Neural-network predictions for materials that may not exist (not calculations):

[ML-DFT-r2SCAN] amorphous Y49S40Ti11 oxynitride with 37% N (remark: a learned potential made the glass): estimated electronic gap counting tail states = 2.31 eV
[ML-r2SCAN+rVV10] CdSnBi2Se4Br2 (R-3m), (0001) surface: ionisation energy = 5.96 eV
[an ML model of a dielectric-dependent hybrid + spin-orbit coupling] PbGe0.75Ti0.25O3/LaLu0.75Al0.25O3, pseudomorphic on SrTiO3(001) (remark: this method failed a lab check): ΔE_v (PbTi0.25Ge0.75O3 relative to LaAl0.25Lu0.75O3) = 0.33 eV
[ML-r2SCAN+rVV10] Sn2GeI6 (Fdd2): average electron effective mass = 0.47 mₑ